Estimates for ideal, clean interfaces

Formula; Functional; Remark; Result
cubic TiN(100) on a rhombohedral KSmS2(10-11) substrate; ML-predicted r2SCAN+rVV10; this method failed a lab check: work of separation; interface separation energy 0.4 J/m2
orthorhombic PtGe2(010) on a tetragonal KrF2(112) substrate; ML-predicted r2SCAN+rVV10; this method failed a lab check: work of separation; interface separation energy 3.54 J/m2
TaN(10-11) (P-6m2) on an orthorhombic TlF(001) substrate; ML-predicted r2SCAN+rVV10; this method failed a lab check: work of separation; interface separation energy 2.01 J/m2
hexagonal La(0001) on a wurtzite-derived Mg2PN3(100) substrate; ML-predicted r2SCAN+rVV10; this method failed a lab check: work of separation; interface separation energy 1.62 J/m2
Fd-3m Si(100) on P42/nmc HgI2(001); ML-predicted r2SCAN+rVV10; -; interface separation energy 1.14 J/m2
orthorhombic VB(001) on a β-DyH2(111) substrate; ML-predicted r2SCAN+rVV10; -; interface separation energy 2.66 J/m2
cubic ZnTe(100) on a tetragonal SrMoO4(001) substrate; ML-predicted r2SCAN+rVV10; -; interface separation energy 0.39 J/m2
orthorhombic ZrTe5(010) on a rhombohedral TlSbTe2(0001) substrate; ML-predicted r2SCAN+rVV10; this method failed a lab check: work of separation; interface separation energy 0.26 J/m2
NaCl-type PaAs(100) on a tetragonal BaNb4O6(001) substrate; ML-predicted r2SCAN+rVV10; -; interface separation energy 2.28 J/m2
Ca(001) on Zr-ended ZrB2(0001) (aluminium diboride structure); ML-predicted r2SCAN+rVV10; this method has passed no lab check, and failed one on pairs that react; work of interfacial separation per unit area 1.98 J/m2
rhombohedral Ca2AsI(0001) on a rhombohedral LiNbO3(11-20) substrate; ML-predicted r2SCAN+rVV10; -; interface separation energy 0.29 J/m2
hcp Er(10-10) on an orthorhombic IrSi(011) substrate; ML-predicted r2SCAN+rVV10; -; interface separation energy 4.27 J/m2